Approximate values: calculated results with some random noise added.

In approximate HSE06, the metastable transition level below conduction band (+3/+2) associated with a vacancy of Se next to a vacancy of Se in zinc-blende ZnSe (F-43m) is 2.3 eV.
Within approximate HSE06, the metastable transition level below conduction band (+5/+4) for the (C_O + La_Hf) complex in polar orthorhombic HfO2 (Pca2_1, No. 29) (remark: the host may rearrange around C_O–La_Hf(+5); C_O–La_Hf(+5) may not be converged) comes to 2.80 eV.
Result for the (C_O + Sn_In) complex in bixbyite In2O3, approximate HSE06 level, metastable transition level below conduction band (+4/+3): about 0.51 eV.
When the N_i defect in wurtzite AlN (P6_3mc, No. 186) is treated with approximate HSE06, the metastable transition level below conduction band (-2/-3) is about 1.1 eV.
Approximate HSE06 predicts the metastable transition level below conduction band (+3/+2) for the (C_N + H_i) complex in wurtzite AlN to be 5.18 eV.
For the metastable transition level below conduction band (+3/+2) for the (V_O + V_O) complex in alpha-BeO, the approximate HSE06 value is about 6.5 eV.
